# Surrogate-model predictions for materials that may not exist

Compound & Symmetry & Case & Method & Remark & Result \\
\hline
BaCu2Zn2 & I4/mmm & neutral Zn vacancy, Zn-rich & ML-r2SCAN & - & formation energy 0.78 eV \\
a-Te$_{39}$As$_{33}$Se$_{28}$ & - & - & ML-r2SCAN+D3 & a learned potential made the glass & estimated gap without tail states 1.19 eV \\
Ho$_{2}$NpFe$_{2}$WO$_{12}$ & R$\bar{3}$c, no. 167 & (01$\bar{1}$2) surface & ML-r2SCAN+U & 4f levels left out & ionization energy 6.30 eV \\
HfSnN2 & R-3m & - & ML-HSE06 & without LO-TO splitting & highest zone-center phonon 601 cm⁻¹ \\
lithium gallium tungsten oxide LiGaW$_{2}$O$_{8}$ & P$\bar{4}$m2, no. 115 & - & ML-r2SCAN & - & hole mass 2.98 m_e \\
RaSc2O2 & I4/mmm & Ra and Sc on each other's sites, charge: 0 & ML-r2SCAN & - & energy to exchange two nearby atoms 3.42 eV \\
Sc$_{2}$AlZn$_{6}$FePt$_{2}$ & P6/mmm, no. 191 & - & ML-r2SCAN & - & plasma frequency 2.98 eV \\
ErNi4B & No. 191 & - & ML-r2SCAN & - & plasma frequency 3.71 eV \\
ordered Sr$_{0.5}$Ca$_{0.5}$CO$_{3}$ & Pmc2$_{1}$, no. 26 & B at the O position (B$_\text{O}$), growth conditions giving the lowest defect formation energy & ML-r2SCAN with HSE06 band edges & further charges may be stable & formation energy with Fermi level in mid gap 4.84 eV \\
Zn-Ga-Bi compound Zn$_{6}$Ga$_{5}$Bi & P$\bar{6}$2m, no. 189 & - & ML-r2SCAN & - & bulk modulus 64 GPa \\
interface between Tl(0001) and HfO$_{2}$(210) (polar orthorhombic hafnia structure) & - & - & ML-r2SCAN+rVV10 with HSE06 band edges & - & electron barrier 2.29 eV \\
Fm-3m YB12(110) on P21/c HfO2(11-1) & - & - & ML-r2SCAN+rVV10 & this method failed a lab check & work of separation 1.95 J/m² \\
Sb(01$\bar{1}$2)/1L-Sb$_{2}$Te$_{3}$ junction & - & - & ML-r2SCAN+rVV10 with HSE06 band edges & this method failed a lab check & electron barrier -0.15 eV \\
Pt$_{3}$Au–a-SiO$_{2}$ interface & - & - & ML-r2SCAN & a learned potential made the glass & unrelaxed work of separation 0.27 J/m² \\
interface between Mo(110) and YF$_{3}$(010) (β-YF3 type) & - & - & ML-r2SCAN+rVV10 & this method failed a lab check & work of separation 0.61 J/m² \\
interface between Pd(001) and ZnF$_{2}$(100) (rutile type) & - & - & ML-r2SCAN+rVV10 & this method failed a lab check & work of separation 0.66 J/m² \\
yttrium tin oxide YSn$_{12}$O$_{20}$ & I23, no. 197 & (1 1 0) surface & ML-r2SCAN & - & surface energy 0.42 J/m² \\
CuSiO3 & C2/m & - & ML-r2SCAN+U and PBEsol+U & - & static dielectric constant 6.17 \\
Zn$_{2}$B$_{2}$TePd & R3, no. 146 & - & ML-r2SCAN & - & phonon-limited resistivity at 300 K 43.2 μΩ cm \\
calcium rhenium oxide CaReO$_{3}$ & P6$_{3}$/mmc, no. 194 & (11$\bar{2}$2) surface & ML-r2SCAN & - & surface energy 1.25 J/m² \\
Cu-Al compound Cu$_{4}$Al & P4/mmm, no. 123 & - & ML-r2SCAN & - & shear modulus 47.1 GPa \\
a-Zr$_{0.95}$Ti$_{0.05}$ON$_{0.67}$ & - & - & ML-r2SCAN & a learned potential made the glass & static dielectric constant 29.1 \\
Ni-Ir-Pt-Rh compound Ni$_{2}$Ir$_{5}$Pt$_{30}$Rh$_{3}$ & I4/mmm, no. 139 & (3 0 1) surface & ML-r2SCAN & - & surface energy 1.87 J/m² \\
orthorhombic Sr$_{2}$Ge(001) on a cubic CaO(100) substrate & - & - & ML-r2SCAN+rVV10 & this method failed a lab check & work of separation 0.55 J/m² \\